Estimates from a network trained on simulations for possibly hypothetical materials.

According to ML-r2SCAN+rVV10, TiSi2(111) [Fddd] on top of fcc Au(111) (remark: this method failed a lab check) has a separation work of 2.2 J/m².
At the ML-r2SCAN+rVV10 level, P21/m ZrSe3(001) on Pnma MoO3(100) (remark: this method failed a lab check) shows a separation work of 0.2 J/m².
According to ML-r2SCAN+rVV10, cubic Sc3InN(100) on top of tetragonal FeGa3(001) (remark: this method failed a lab check) has a separation work of 2.9 J/m².
According to ML-r2SCAN+rVV10, Fddd RuAl2(111) on Pmn21 Cu2CdSiSe4(010) (remark: this method failed a lab check) has a separation work of 1.2 J/m².